Estimates, from a fitted model

For each compound: ML-estimated energy gap [eV]; ML-estimated volume per atom [Å³]; ML-estimated characteristic Debye temperature [kelvin]; ML-estimated tensile modulus [GPa]; ML-estimated thermal conductivity κ [W/(m K)]
NaCo2I3O13 is 2.25, 13.84, 308, 69, 2.1
KTbSiSe4 is 2.65, 27.9, 189, 34.3, 1.0
Rb2HfBr6 is 3.97, 33.9, 130, 18.2, 0.60
K2SrNb0.8Ta1.2O7 (I4/mmm, tetragonal) is 3.48, 14.42, 434, 160, 2.0
Fe(BrO3)3 is 2.47, 14.77, 266, 44.8, 2.5
cesium tin indium iodide (Cs2Sn0.95In0.06I5.94) is 1.23, 44.4, 97.6, 12.9, 0.41
gallium platinum selenide (GaPt4Se8) is 0.76, 20.6, 215, 77, 2.1
Sn32Ir6S21 is 0.79, 22.9, 255, 90, 1.7
TeBr2 is 1.91, 33.8, 125, 19.0, 1.0
Rb2ZnS2(H2O)2 (Cccm, orthorhombic) is 4.44, 17.42, 222, 25.6, 1.1
KInSnS3.99O0.01 is 2.50, 28.2, 186, 26.2, 1.2
Ba4Bi3O8Cl is 3.06, 21.4, 213, 54, 1.1
Ga0.91Sb1.09Te0.3 is 0.48, 28.8, 234, 70, 4.2
bismuth gadolinium oxide (BiGdO3) is 3.13, 15.58, 283, 108, 1.5
YAg0.1Cu2.9Se3 is 0.99, 19.70, 244, 72, 1.0
Pb4SBr6 is 2.76, 30.1, 123, 24.9, 0.38
YCuSO is 2.99, 15.36, 351, 119, 2.5
Cd6I2S5 is 2.31, 26.1, 175, 40.6, 1.0
Sr2.85Ba0.15MgSi2O8 is 7.17, 12.69, 521, 157, 2.4
Ba2CuO2Cl2 (I4/mmm, tetragonal) is 2.07, 20.0, 262, 77, 2.6
yttrium titanium oxide (Y4Ti2O11) is 3.91, 13.46, 524, 184, 4.6
AgHgAsS4 is 2.00, 22.5, 177, 37.1, 0.55
SnAs2Se5 is 1.38, 26.1, 183, 36.4, 1.0
CaCd1.6Mg0.4P2 (P-3m1) is 1.63, 22.2, 325, 94, 2.7